Q: What does ML-r2SCAN+rVV10 with HSE06 band edges give for the P63/mmc GaS (0001)/I4/mmm Ca4P2O (110) heterojunction?
A: The valence band lineup (GaS measured from Ca4P2O) is -1.93 eV.

Q: What does ML-r2SCAN+rVV10 with HSE06 band edges give for the F-43m InP (100)/P63/mmc WSe2 (0001) heterojunction, fit 2?
A: The valence band lineup (InP measured from WSe2) is 0.38 eV.

Q: What does ML-r2SCAN+rVV10 with HSE06 band edges give for I41/a SrWO4(101) on Cmcm AgCuS(110), fit 2?
A: The valence band lineup (SrWO4 measured from AgCuS) is -3.24 eV.

Q: What does ML-r2SCAN+rVV10 with HSE06 band edges give for Pmc21 AlInN2(010) [wurtzite (10-10)] on P63/mmc WSe2(0001)?
A: The valence band lineup (AlInN2 measured from WSe2) is -0.63 eV.

Task: estimate the ML-r2SCAN+rVV10 with HSE06 band edges result for the Pbam Pb3O4 (100)/Pnma SrLa2O4 (001) heterojunction, fit 2.
Answer: valence band lineup (Pb3O4 measured from SrLa2O4) 0.31 eV

Q: What does ML-r2SCAN+rVV10 with HSE06 band edges give for the F-43m CdTe (110)/R-3m Ca2AsI (10-14) heterojunction?
A: The valence band lineup (CdTe measured from Ca2AsI) is -0.18 eV.

Task: estimate the ML-r2SCAN+rVV10 with HSE06 band edges result for R-3m Sb2Te3(0001) on R-3c AlF3(11-20).
Answer: valence band lineup (Sb2Te3 measured from AlF3) 7.04 eV

Q: What does ML-r2SCAN+rVV10 with HSE06 band edges give for Pnma SnSe(100) on P4mm BaTiO3(100)?
A: The valence band lineup (SnSe measured from BaTiO3) is 2.72 eV.

Task: estimate the ML-r2SCAN+rVV10 with HSE06 band edges result for the P21/m HfSe3 (001)/Fm-3m CoTe (110) heterojunction.
Answer: valence band lineup (HfSe3 measured from CoTe) -0.29 eV

Q: What does ML-r2SCAN+rVV10 with HSE06 band edges give for the C2/c BiO2 (100)/F-43m GaAs (110) heterojunction?
A: The valence band lineup (BiO2 measured from GaAs) is -1.50 eV.

Task: estimate the ML-r2SCAN+rVV10 with HSE06 band edges result for Pa-3 MgTe2(110) on R-3c Al2O3(01-12).
Answer: valence band lineup (MgTe2 measured from Al2O3) 3.85 eV

Task: estimate the ML-r2SCAN+rVV10 with HSE06 band edges result for the R-3m MgCN2 (11-20)/P4mm BaTiO3 (100) heterojunction.
Answer: valence band lineup (MgCN2 measured from BaTiO3) 1.07 eV

Q: What does ML-r2SCAN+rVV10 with HSE06 band edges give for the Cmcm NaAlF4 (010)/R-3m Ba3As2O8 (01-12) heterojunction?
A: The valence band lineup (NaAlF4 measured from Ba3As2O8) is -2.76 eV.

Task: estimate the ML-r2SCAN+rVV10 with HSE06 band edges result for Fm-3m BaSe(100) on C2/m Y2Si2O7(110).
Answer: valence band lineup (BaSe measured from Y2Si2O7) 2.61 eV

Q: What does ML-r2SCAN+rVV10 with HSE06 band edges give for Pbcm PbO(100) on Pnnm FeSe2(001), fit 2?
A: The valence band lineup (PbO measured from FeSe2) is -0.56 eV.

Q: What does ML-r2SCAN+rVV10 with HSE06 band edges give for the I4/mmm SrO2 (001)/F-43m SiC (110) heterojunction?
A: The valence band lineup (SrO2 measured from SiC) is -0.17 eV.

Task: estimate the ML-r2SCAN+rVV10 with HSE06 band edges result for C2/m AlWO4(20-1) on I-42d CuGaS2(101).
Answer: valence band lineup (AlWO4 measured from CuGaS2) -1.31 eV

Q: What does ML-r2SCAN+rVV10 with HSE06 band edges give for the Pnnm PtO2 (010)/Pnma Sb2S3 (100) heterojunction?
A: The valence band lineup (PtO2 measured from Sb2S3) is -0.63 eV.

Task: estimate the ML-r2SCAN+rVV10 with HSE06 band edges result for P63/mmc GaS(0001) on Pbcn Rh2O3(100).
Answer: valence band lineup (GaS measured from Rh2O3) -0.57 eV

Q: What does ML-r2SCAN+rVV10 with HSE06 band edges give for the Amm2 La4O4Se3 (110)/I-42d CuInS2 (110) heterojunction?
A: The valence band lineup (La4O4Se3 measured from CuInS2) is -0.38 eV.

Q: What does ML-r2SCAN+rVV10 with HSE06 band edges give for the P-3m1 HfS2 (0001)/P21/c TaON (100) heterojunction?
A: The valence band lineup (HfS2 measured from TaON) is 0.89 eV.

Task: estimate the ML-r2SCAN+rVV10 with HSE06 band edges result for the I4/mcm SrS2 (001)/Pnnm RuP2 (101) heterojunction.
Answer: valence band lineup (SrS2 measured from RuP2) 0.05 eV

Task: estimate the ML-r2SCAN+rVV10 with HSE06 band edges result for the Pm-3m SrZrO3 (110)/Pnma LaBO3 (101) heterojunction.
Answer: valence band lineup (SrZrO3 measured from LaBO3) 0.66 eV

Task: estimate the ML-r2SCAN+rVV10 with HSE06 band edges result for P-3m1 La2O3(0001) on Pnma Ca2Sn(100).
Answer: valence band lineup (La2O3 measured from Ca2Sn) -4.28 eV